Estimates for ideal, clean interfaces

Pm-3m SrTl(111) on Fd-3m LaPt2(111) was studied in ML-r2SCAN+rVV10, where its work of separation equals 2.2 J/m².
Within ML-r2SCAN+rVV10, TiSb₂ (110)/TaO₂ (101) is found to have a work of separation of 1.92 J/m².
Within ML-r2SCAN+rVV10, the Ir (111)–aluminium diboride-type MgB₂ (101̄1) interface (remark: this method has passed no lab check, and failed one on pairs that react) is found to have a work of separation of 3.91 J/m².
Pm-3m TbZn(111) on R-3c CaCO3(0001) was studied in ML-r2SCAN+rVV10 (remark: this method failed a lab check: work of separation), where its work of separation equals 1.45 J/m².
Within ML-r2SCAN+rVV10, Fm-3m LaMg3(100) on P63mc ZnO(10-10) (remark: this method failed a lab check: work of separation) is found to have a work of separation of 2.2 J/m².
Within ML-r2SCAN+rVV10, IrGe₄ (101̄1)/InGaO₃ (0001) (remark: this method failed a lab check: work of separation) is found to have a work of separation of 1.12 J/m².
HfGe₂ (010)/Zr₂Si (101) was studied in ML-r2SCAN+rVV10, where its work of separation equals 3.06 J/m².
Fm-3m Th(111) on P4/nmm ZrS(001) was studied in ML-r2SCAN+rVV10, where its work of separation equals 1.57 J/m².
P4/mbm Nb3Si2(100) on P-31c Ti6O(10-10) was studied in ML-r2SCAN+rVV10, where its work of separation equals 4.31 J/m².
FeNi₃ (110)/K₂PtS₂ (011) was studied in ML-r2SCAN+rVV10 (remark: this method failed a lab check: work of separation), where its work of separation equals 1.34 J/m².
Within ML-r2SCAN+rVV10, Ti₃AlC (100)/LuS (100) is found to have a work of separation of 1.99 J/m².
Within ML-r2SCAN+rVV10, ZnGeP₂ (110)/Na₂O (110) is found to have a work of separation of 1.55 J/m².
the Os (0001)–Ca-terminated orthorhombic perovskite-type CaSnO₃ (010) interface was studied in ML-r2SCAN+rVV10 (remark: this method failed a lab check: a work of adhesion's change between two substrates), where its work of separation equals 1.03 J/m².
Within ML-r2SCAN+rVV10, GaAsO₄ (011̄2)/BeF₂ (101̄0) is found to have a work of separation of 1.58 J/m².
Co₂FeAl (111)/BaNb₄O₆ (001) was studied in ML-r2SCAN+rVV10, where its work of separation equals 2.18 J/m².
Within ML-r2SCAN+rVV10, NaI (110)/BeO (112̄0) is found to have a work of separation of 0.3 J/m².